CuAuGeSe3 (P4/nmm) by ML-r2SCAN (remark: without LO-TO splitting) -> highest Γ-point phonon frequency 249 cm^-1
RbVO3 (P-1, No. 2), evaluated at temperature T = 300 K by ML-r2SCAN -> k_L (no isotope scattering) 0.83 W/(m·K)
MgHgF4 (C2/c, No. 15) by ML-r2SCAN -> predicted E_g 3.00 eV
Y2In(SeH)Se4 (Cmc2_1, No. 36) by ML-r2SCAN -> conduction-band effective mass 0.42 m0
BaO-terminated BaZrO3(001)/Fe(110) interface by ML-r2SCAN+rVV10 (remark: this method failed a lab check) -> work of separation W_sep 1.03 J m-2
junction between Al0.3125Ga0.6875As0.875P0.125 and In0.375Al0.625As0.5P0.5 grown on GaAs(001) by ML-HSE06 + SOC (remark: this method failed a lab check) -> conduction band step from the first layer to the second layer -0.13 eV
rutile-type GeO2(101)/Sc(0001) interface by ML-r2SCAN+rVV10 with HSE06 band edges -> n-type SBH 0.39 eV
CsRbGe3PbO14 (P2_1/m, No. 11), (001)-oriented surface by ML-r2SCAN+rVV10 -> valence band maximum below the vacuum level 5.81 eV
MnPt(110)/Ba2ZnAs2(010) by ML-r2SCAN+rVV10 with HSE06 band edges (remark: this method failed a lab check) -> n-type SBH 0.24 eV
Li6Mg3Ni3As2Au24 (P-3m1, No. 164), (0001)-oriented surface by ML-r2SCAN -> γ_surf 0.63 J m-2
Ba3SbAs3O (P-31m, No. 162) by ML-r2SCAN+rVV10 -> conduction-band effective mass 0.44 m0
La2Pt4GeSi3 (P-4m2, No. 115), (001)-oriented surface by ML-RPBE -> E_ads(H) from RPBE -0.30 eV
Na2S (Fm-3m, No. 225), point defect Ca(Na) by ML-HSE06 (remark: further charges may be stable) -> ε(0/+) − E_v 3.46 eV
film of BaMoO4(001) on MoSe2(0001) by ML-r2SCAN+rVV10 with HSE06 band edges -> valence band step from the substrate to the film -2.63 eV
IrSi(011) with a BaB2Se6(001) overlayer by ML-r2SCAN+rVV10 (remark: this method failed a lab check) -> work of separation W_sep 0.81 J m-2
TaIr3(110)/TiCoSb(100) by ML-r2SCAN+rVV10 with HSE06 band edges (remark: this method failed a lab check) -> n-type SBH 0.64 eV